formula	symmetry	theory	formation energy [eV per atom]
K₂ZnCr₄MoO₁₂	P1̄, #2	ML-r2SCAN+U	-2.10